Surrogate-model predictions

[ML-predicted r2SCAN+rVV10] Tm2O2S(0001) [P-3m1] deposited on PbTi3O7(001) [P21/m]: ideal work of separation = 1.81 J/m2
[ML-predicted r2SCAN+rVV10] Sr(111)/Ta2O5(100) (B-type pentoxide structure) interface (remark: this method failed a lab check: a work of adhesion's change between two substrates): ideal work of separation = 1.35 J/m2
[ML-predicted r2SCAN+rVV10] Au2O3(110) [Fdd2] deposited on CaS(100) [Fm-3m]: ideal work of separation = 2.52 J/m2
[ML-predicted r2SCAN+rVV10] Li(110)/HfSi2(101) (C49 structure) interface (remark: this method has passed no lab check, and failed one on pairs that react): ideal work of separation = 1.99 J/m2